Estimates, from a fitted model

# ML-estimated energy gap [eV]
Li2Fe0.9Mn0.1S2O8 = 3.46
Te3Tl = 0.45
Ba2CuO3 = 1.35
Zn2NCl0.39Br0.61 = 3.13
Sn2.4Si0.6Al4 = 0.70
Ti2S5 = 0.90
CsNaCeNbS5 = 2.04
Al0.23Na0.77N = 2.42
CrS4Ta = 0.76
La0.63Ti1.37O2.28N0.66 = 0.73
Ba0.75Ca0.25O = 4.32
Mn0.7Si0.3O2 (space group P3_121, trigonal) = 1.57
Sb2S0.86Se2.14 = 1.26
Rb2Te2Zn = 3.08
P3Zn = 1.20
La1.2Sc0.8Te3 = 0.45
AgHgP = 0.66
Ag9Cr2P3Se15 = 1.19
TeBr2 = 1.91
Cs0.6K0.4O2 = 1.85
Fe3HoO8Zn2 = 1.84
Cl6InK2Na = 4.48
Hf0.02Zr0.98S2 = 1.81
VBi0.9Ho0.1Se2O8 = 2.30